# Neural-network predictions for materials that may not exist (not simulated directly)

[ML-r2SCAN shifted to the HSE06 gap] K3Al2(PS4)3 (Cmc21): direct absorption at 589 nm = 0.0 per μm
[ML-r2SCAN shifted to the HSE06 gap + spin-orbit coupling] LiInGeTe4 (No. 82): direct absorption at 589 nm = 13.2 per μm